Formula & Method & Remark & φ_Bn [eV] \\
\hline
hexagonal Hf (10-10) on top of rhombohedral LiTaO3 (11-20) & ML-r²SCAN+rVV10 with HSE06 band edges & this method failed a lab check & 0.61 \\
trigonal Ti3O (0001) on top of monoclinic NiPS3 (001) & ML-r²SCAN+rVV10 with HSE06 band edges & this method failed a lab check & 1.39 \\
anti-ThCr2Si2-type La2BiO2 (101) on top of cubic AlP (110) & ML-r²SCAN+rVV10 with HSE06 band edges & this method failed a lab check & 0.58 \\
hexagonal Tb (10-11) on top of monoclinic ZrSe3 (001) & ML-r²SCAN+rVV10 with HSE06 band edges & this method failed a lab check; 4f levels left out & -0.07 \\
cubic V3Si (110) on top of cubic BaO (100) & ML-r²SCAN+rVV10 with HSE06 band edges & this method failed a lab check & 0.09 \\
monoclinic CuAl (11-2) on top of cubic Dy2O3 (110) & ML-r²SCAN+rVV10 with HSE06 band edges & this method failed a lab check; 4f levels left out & 1.38 \\
fcc Au (111) on top of tetragonal Pb2ZrTiO6 (110) [perovskite (100)] & ML-r²SCAN+rVV10 with HSE06 band edges & this method failed a lab check & 1.71 \\
fcc Ag (111) on top of rhombohedral RbLaS2 (10-14), fit 4 & ML-r²SCAN+rVV10 with HSE06 band edges & this method failed a lab check & 0.99 \\
P4/mmm TiAl(101) on P42/mnm GeO2(100) & ML-r²SCAN+rVV10 with HSE06 band edges & this method failed a lab check & -0.14 \\
bcc Ta (100) on top of monoclinic Ga2Se3 (010) & ML-r²SCAN+rVV10 with HSE06 band edges & this method failed a lab check & 0.90 \\
P63/mmc V2AlC(0001) on F-43m CdTe(110) & ML-r²SCAN+rVV10 with HSE06 band edges & this method failed a lab check & -0.17 \\
cubic Co2MnSi (110) on top of monoclinic As2Se3 (010) & ML-r²SCAN+rVV10 with HSE06 band edges & this method failed a lab check & 1.19 \\